Estimates, from a fitted model

The ML-estimated elastic constant C44 of Nd0.35Mo0.65 lies near 30.1 gigapascals. The ML-estimated elastic constant C44 of I0.3Os0.7 lies near 19.0 gigapascals.